ML estimates for possibly hypothetical materials.

ML-r²SCAN run on Mn12Cu5In intermetallic (Immm, no. 71) finished: permittivity at 633 nm (ε2) = 18.6
ML-r²SCAN run on Ba2Pd6InSb (R-3m) finished: permittivity at 633 nm (ε2) = 16.5
ML-r²SCAN run on Ag2 Ir3 La1 Si4 Sr1 (P2/m, no. 10) finished: permittivity at 633 nm (ε2) = 12.1
ML-r²SCAN run on Ba5Au2Ge2 (Cmce) finished: permittivity at 633 nm (ε2) = 11.0